Machine-learning estimates for possibly hypothetical materials (not calculations):

We ran ML-r2SCAN, from the Fermi surface on LuZr9Ta2Ag3N8 (Immm) and found that its ⟨ħω_p⟩ is 3.2 eV.
We ran ML-DFT (r2SCAN) on Ni4In2N (I4/mmm) and found that its plasma energy is 3.8 eV.
When Mg2ScAg7Ge3Au9 (P4/mmm) is calculated with ML-DFT (r2SCAN), the plasma energy is 5.4 eV.
We ran ML-DFT (r2SCAN) on Ca2Pd3ZnSi4 (P-4m2, No. 115) and found that its plasma energy is 5.4 eV.
When ErCoIn5 (P4/mmm, No. 123) is calculated with ML-DFT (r2SCAN), the plasma energy is 4.4 eV.
When ErPt3Ga2 (P63/mmc) is calculated with ML-r2SCAN, from the Fermi surface, the ⟨ħω_p⟩ is 4.9 eV.
We ran ML-DFT (r2SCAN) on Tm3Mg4Ga3SnPd4 (Amm2, No. 38) and found that its plasma energy is 3.8 eV.
We ran ML-DFT (r2SCAN) on Sc6Pd3Ga (P21/m, No. 11) and found that its plasma energy is 1.7 eV.
We ran ML-DFT (r2SCAN) on Zn5Ni2Pt2 (R3m) and found that its plasma energy is 5.3 eV.
When BaCaTi4Si8 (Immm, No. 71) is calculated with ML-DFT (r2SCAN), the plasma energy is 2.3 eV.
When Y6HfZrPt8 (I-4m2, No. 119) is calculated with ML-DFT (r2SCAN), the r2SCAN plasma frequency is 4.4 eV.
We ran ML-DFT (r2SCAN) on TiCu4GaAl2 (P4/mmm) and found that its plasma energy is 4.7 eV.